CaYAgS₃ (Cmcm) by ML-r2SCAN → Fröhlich electron-phonon coupling parameter for holes 2.09
Y₃Sc₅O₁₂ (Ia3̄d) by ML-r2SCAN → Fröhlich electron-phonon coupling parameter for holes 4.4
MgIn₂Se₂S₂ (R3̄m) by ML-r2SCAN+rVV10 and r2SCAN → Fröhlich electron-phonon coupling parameter for holes 2.71
KInW₂O₈ (P3̄m1) by ML-r2SCAN → Fröhlich electron-phonon coupling parameter for holes 7.4
CdSc₂O₄ (Fd3̄m) by ML-r2SCAN → Fröhlich electron-phonon coupling parameter for holes 3.2
Ba₃In₂(PO₄)₄ (P2₁/c) by ML-r2SCAN → Fröhlich electron-phonon coupling parameter for holes 13.2
SrCaU2O8 (P21/m) by ML-r2SCAN → Fröhlich electron-phonon coupling parameter for holes 3.8
HfZrO6 (P3m1) by ML-r2SCAN+rVV10 and r2SCAN → Fröhlich electron-phonon coupling parameter for holes 5.0
AuAlWO₆ (Pc) by ML-r2SCAN → Fröhlich electron-phonon coupling parameter for holes 2.55
SrDy₂O₄ (Pnma) by ML-r2SCAN → Fröhlich electron-phonon coupling parameter for holes 5.2
BeSr₅O₆ (C2/m) by ML-r2SCAN → Fröhlich electron-phonon coupling parameter for holes 5.5
Ba₃Mo₂O₉ (R3̄c) by ML-r2SCAN → Fröhlich electron-phonon coupling parameter for holes 7.1
Be₂TaN₃ (Cmc2₁) by ML-r2SCAN → Fröhlich electron-phonon coupling parameter for holes 1.35
ordered Mg₀.₅Cd₀.₅S (P3m1) by ML-r2SCAN → Fröhlich electron-phonon coupling parameter for holes 1.76
CaSnO₃ (R3̄c) by ML-r2SCAN → Fröhlich electron-phonon coupling parameter for holes 4.4
SrGa₂Te₂S₂ (Cccm) by ML-r2SCAN+rVV10 and r2SCAN → Fröhlich electron-phonon coupling parameter for holes 1.33
Al₅As₃Se₃ (Pmm2) by ML-r2SCAN → Fröhlich electron-phonon coupling parameter for holes 0.92
SrBe2As2 (P-3m1) by ML-r2SCAN → Fröhlich electron-phonon coupling parameter for holes 0.51
MgY₂O₄ (Imma) by ML-r2SCAN → Fröhlich electron-phonon coupling parameter for holes 4.6
AlGeAsSe (P3m1) by ML-r2SCAN+rVV10 and r2SCAN → Fröhlich electron-phonon coupling parameter for holes 0.265
NaYGeS₄ (C2/m) by ML-r2SCAN+rVV10 and r2SCAN → Fröhlich electron-phonon coupling parameter for holes 2.72
Ca₃BCSbH₂ (Pnma) by ML-r2SCAN → Fröhlich electron-phonon coupling parameter for holes 1.29
Ba₅Sb₄ (Cmce) by ML-r2SCAN+rVV10 and r2SCAN → Fröhlich electron-phonon coupling parameter for holes 1.11
RbGe3As3 (Pnma) by ML-r2SCAN → Fröhlich electron-phonon coupling parameter for holes 0.49